Throughout this document, values are a machine-learned model's estimates of what the named functional would produce, not calculations or measurements. Some random noise has been added.

For one F atom in an interstitial position at the Os/Si(110) interface (remark: an idealized interface), ML-estimated r2SCAN gives the best-site segregation energy (interface minus semiconductor interior) as -1.5 eV.
We consider one Nb atom in an interstitial position at the buried interface of ScGe-covered Si(001) (remark: an idealized interface), for which the ML-estimated r2SCAN interface segregation energy (lowest-energy interface site minus semiconductor bulk site) is about -2.7 eV.
The ML-estimated r2SCAN data give the best-site segregation energy (interface minus semiconductor interior) for the CaPb3/Si(001) heterointerface hosting interstitial Li (remark: an idealized interface) as -0.23 eV.
What does ML-estimated r2SCAN give for the interfacial segregation energy of a single Sn atom replacing Si in the interfacial region of amorphous La2O3/Si(001) (remark: an idealized interface; a learned potential made the glass)? 0.4 eV.
ML-estimated r2SCAN dopant segregation energy (positive if the dopant prefers the semiconductor interior to every interface site) for the C-on-Si substitution at the interface of NbGe2 (CrSi2 type) on SiGe(110) (remark: an idealized interface): about -1.0 eV.
